Predictions of a model fitted to DFT for materials that may not exist (not simulated directly)

KRb2F3(101) surface [#71]; ML-r²SCAN; estimated band gap energy at the crystal face: 5.67 eV
Li14Mn2O9 [P-3], (0001) surface; ML-r²SCAN+U; estimated band gap energy at the crystal face: 2.05 eV
RuCuY2O6(10-1) surface [#14]; ML-r²SCAN+U; estimated band gap energy at the crystal face: 0.35 eV
Ge(SeO3)2 [P21/c], (10-1) surface; ML-r²SCAN; estimated band gap energy at the crystal face: 3.94 eV
double perovskite MnNiY2O6(010) surface; ML-r²SCAN+U; estimated band gap energy at the crystal face: 1.31 eV
RbZn2HMo2O8(001) surface [#2]; ML-r²SCAN; estimated band gap energy at the crystal face: 4.13 eV
loellingite FeAs2(101) surface; ML-r²SCAN; estimated band gap energy at the crystal face: 0.01 eV
Si3O4(100) surface [#55]; ML-r²SCAN; estimated band gap energy at the crystal face: 2.43 eV
GaLiK2F6(11-20) surface [#166]; ML-r²SCAN; estimated band gap energy at the crystal face: 6.81 eV
RuCuCl6(001) surface [#2]; ML-r²SCAN; estimated band gap energy at the crystal face: 0.29 eV
BiLuSe3(11-20) surface [#160]; ML-r²SCAN; estimated band gap energy at the crystal face: 1.19 eV
SrNaTeF(001) surface [#129]; ML-r²SCAN+rVV10; estimated band gap energy at the crystal face: 2.45 eV
Sr3CeTh2As6 [C2/m], (31-1) surface; ML-r²SCAN+rVV10; estimated band gap energy at the crystal face: 0.50 eV
YH2Br(0001) surface [#166]; ML-r²SCAN+rVV10; estimated band gap energy at the crystal face: 1.91 eV
Ca9Sr23O32(103) surface [#123]; ML-r²SCAN; estimated band gap energy at the crystal face: 2.47 eV
CrMnTaO6 [P42nm], (100) surface; ML-r²SCAN+U; estimated band gap energy at the crystal face: 0.77 eV
W3Te2Se4(20-21) surface [#187]; ML-r²SCAN+rVV10; estimated band gap energy at the crystal face: 0.08 eV
Pb2OF2 [C2/m], (201) surface; ML-r²SCAN+rVV10; estimated band gap energy at the crystal face: 3.10 eV
Nb3Sr2O8(31-1) surface [#12]; ML-r²SCAN+U; estimated band gap energy at the crystal face: 0.46 eV
MoZn2VF11(110) surface [#82]; ML-r²SCAN+U; estimated band gap energy at the crystal face: 1.21 eV
ZnSiAs2(001) surface [#122]; ML-r²SCAN; estimated band gap energy at the crystal face: 0.82 eV
ScKSnTe3(010) surface [#63]; ML-r²SCAN+rVV10; estimated band gap energy at the crystal face: 0.69 eV
La3AgP2Se2(100) surface [#115]; ML-r²SCAN+rVV10; estimated band gap energy at the crystal face: 0.62 eV
SnSiTe3(11-2) surface [#14]; ML-r²SCAN+rVV10; estimated band gap energy at the crystal face: 0.87 eV